Calculated results with some random noise added

approximate HSE06 run on AlN (aluminium nitride), Mg-Hf pair (Mg_Al–Hf_Al) finished: binding energy of the complex (isolated defects minus complex) for neutral defects = 4.22 eV
approximate HSE06 run on beta-gallia (space group C2/m), Zr-N pair (Zr_Ga–N_O) finished: binding energy of the complex (isolated defects minus complex) for (N_O–Zr_Ga)^+1 formed from N_O^0 + Zr_Ga^+1 = -0.4 eV
approximate HSE06 run on 4H-carborundum, O-P pair (O_i–P_C) (remark: P_C–O_i(+1) is lower with its parts further apart) finished: binding energy of the complex (isolated defects minus complex) for (P_C–O_i)^+1 formed from P_C^+1 + O_i^0 = -0.59 eV
approximate HSE06 run on diamond cubic Si (space group Fd-3m), Ge on Si's site next to N on Si's site finished: trap level Et − Ev (+1/0) = 0.35 eV
approximate HSE06 run on baddeleyite-type hafnium dioxide, S-Nb pair (S_O–Nb_Hf) (remark: a level of Nb_Hf–S_O may be missing) finished: binding energy of the complex (isolated defects minus complex) for (Nb_Hf–S_O)^+1 formed from Nb_Hf^+1 + S_O^0 = 0.19 eV
approximate HSE06 run on zircon-type hafnium orthosilicate, N-N pair (N_O–N_O) (remark: the host may rearrange around N_O–N_O(+3)) finished: binding energy of the complex (isolated defects minus complex) for (N_O–N_O)^+3 formed from N_O^+1 + N_O^+2 = 3.87 eV
approximate HSE06 run on MgO (magnesia), Sc-B pair (Sc_Mg–B_Mg) finished: binding energy of the complex (isolated defects minus complex) for neutral defects = 1.32 eV
approximate HSE06 run on wurtzite ZnO (space group P63mc), interstitial H next to interstitial H finished: binding energy of the complex (isolated defects minus complex) for neutral defects = 0.22 eV
approximate HSE06 run on HfZrO4 (space group Pc), C on O's site next to a vacancy of O, an ordered alloy (remark: the host may rearrange around C_O–v_O(+8); C_O–v_O(+8) may not be converged; the host may rearrange around C_O(+6); C_O(+6) may not be converged) finished: binding energy of the complex (isolated defects minus complex) for (C_O–V_O)^+8 formed from C_O^+6 + V_O^+2 = -0.35 eV
approximate HSE06 run on α-aluminium oxide (space group R-3c), Zn-Hf pair (Zn_Al–Hf_Al) finished: trap level Et − Ev (+2/+1) = 0.49 eV
approximate HSE06 run on Ge (germanium), S-Ga pair (S_Ge–Ga_Ge) finished: binding energy of the complex (isolated defects minus complex) for (Ga_Ge–S_Ge)^+1 formed from Ga_Ge^-1 + S_Ge^+2 = 1.09 eV
approximate HSE06 run on wurtzite GaN (space group P63mc), Al on Ga's site next to C on Ga's site finished: binding energy of the complex (isolated defects minus complex) for neutral defects = -0.93 eV